ML-r2SCAN+U gives BaMgNiF6 (P-31c) a F_vib(200 K) of 32.3 meV per atom.

ML-r2SCAN+U gives TiMn6NbF22 (C2/m) a predicted smallest valence-to-conduction band separation at the same k-point of 0.86 eV.

ML-r²SCAN predicts that Ti4RhCu2Pt (R-3m) has a width of the energy range where the principal components of Re ε differ in sign of 0.000 eV.

ML-r²SCAN gives ZrRu2Ga2 (P4/mbm) a 44 component of the elastic stiffness tensor in Voigt notation of 85.5 GPa.